{"formula": "HgGaSbS", "sg": "#160", "case": "at 300 K", "xc": "ML-r²SCAN+rVV10", "frequency below which heat is carried (50%) [cm-1]": 48.5}
{"formula": "Na5La3Y2S10", "sg": "R-3m", "case": "at 300 K", "xc": "ML-r²SCAN+rVV10", "frequency below which heat is carried (50%) [cm-1]": 53.2}
{"formula": "Sr2Cu(VO4)2", "sg": "#12", "case": "at 300 K", "xc": "ML-r2SCAN", "frequency below which heat is carried (50%) [cm-1]": 57.8}
{"formula": "InZrTaO6", "sg": "#163", "case": "at 300 K", "xc": "ML-r2SCAN", "frequency below which heat is carried (50%) [cm-1]": 59.4}
{"formula": "AlFeRh2F12", "sg": "#148", "case": "at 300 K", "xc": "ML-r2SCAN", "frequency below which heat is carried (50%) [cm-1]": 71.2}
{"formula": "boron monoselenide (BSe)", "sg": "#166", "case": "at 300 K", "xc": "ML-r²SCAN+rVV10", "frequency below which heat is carried (50%) [cm-1]": 104}
{"formula": "IrAsP", "sg": "P21/c", "case": "at 300 K", "xc": "ML-r2SCAN", "frequency below which heat is carried (50%) [cm-1]": 76.4}
{"formula": "SmSF", "sg": "#129", "case": "at 300 K", "xc": "ML-r2SCAN", "frequency below which heat is carried (50%) [cm-1]": 67.3}
{"formula": "HfMoO5", "sg": "P4/nmm", "case": "at 300 K", "xc": "ML-r²SCAN+rVV10", "frequency below which heat is carried (50%) [cm-1]": 77.3}
{"formula": "ZnScO(BO3)", "sg": "#2", "case": "at 300 K", "xc": "ML-r2SCAN", "frequency below which heat is carried (50%) [cm-1]": 65.9}
{"formula": "Mg2ZnO3", "sg": "#62", "case": "at 300 K", "xc": "ML-r2SCAN", "frequency below which heat is carried (50%) [cm-1]": 89.1}
{"formula": "thiospinel Co2MnS4", "case": "at 300 K", "xc": "ML-r²SCAN+rVV10", "frequency below which heat is carried (50%) [cm-1]": 72.6}
{"formula": "Bi2Mg14Th2O21", "sg": "#12", "case": "at 300 K", "xc": "ML-r²SCAN+U", "frequency below which heat is carried (50%) [cm-1]": 62.1}
{"formula": "K6MnTe4", "sg": "#186", "case": "at 300 K", "xc": "ML-r²SCAN+rVV10", "frequency below which heat is carried (50%) [cm-1]": 22.3}
{"formula": "CeRh2O5", "sg": "Pnma", "case": "at 300 K", "xc": "ML-r2SCAN", "frequency below which heat is carried (50%) [cm-1]": 71.8}
{"formula": "GaCr3TiSe8", "sg": "#160", "case": "at 300 K", "xc": "ML-r2SCAN", "frequency below which heat is carried (50%) [cm-1]": 41.1}